formula, symmetry, method, remark, result
rhombohedral Mg3NbNi8, R3m, ML-r2SCAN meta-GGA, -, bulk modulus 160 GPa
amorphous Ti55Sr23Si22 oxide, -, ML-r2SCAN meta-GGA, a learned potential made the glass, ΔE_form -3.1 eV per atom